# Neural-network predictions for materials that may not exist (not calculations)

crystal; space group; theory; shear modulus [GPa]
trigonal La3ScAl8; P3m1; ML-DFT-r2SCAN; 49.1
tetragonal Mn3Zn2Co2Pd9; P4/mmm; ML-DFT-r2SCAN; 63
tetragonal Ca18Sn12Mo5O40; I4/mmm; ML-r2SCAN+U; 47.8
K2MgGeO4; Pca21; ML-r2SCAN+rVV10; 29.2
triclinic ScZn; P-1; ML-r2SCAN+rVV10; 41.4
tetragonal SmCo2P2; I4/mmm; ML-DFT-PBEsol; 94
tetragonal Cr2Fe3Pd3Ru3Rh7; P4mm; ML-DFT-r2SCAN; 112
orthorhombic Ba3Al2P4; Pnma; ML-r2SCAN+rVV10; 26.6
monoclinic Ca16OsSi7S32; Cm; ML-DFT-r2SCAN; 24.1
rhombohedral Mg4Zr30Ge15N10; R-3m; ML-DFT-r2SCAN; 83
tetragonal Ra3GaPd2N2; I4mm; ML-DFT-r2SCAN; 21.3
tetragonal La7Nd7SeO20; P-42c; ML-r2SCAN+U; 42.6
rhombohedral Lu3TaS4; R-3m; ML-DFT-r2SCAN; 55
monoclinic TiV2WO10; Pc; ML-DFT-r2SCAN; 37.8
triclinic Bi3Mg2Sb3O14; P1; ML-DFT-r2SCAN; 73
tetragonal Al2Tl3Cd6Ag3Bi6S24; I-42m; ML-r2SCAN+rVV10; 15.2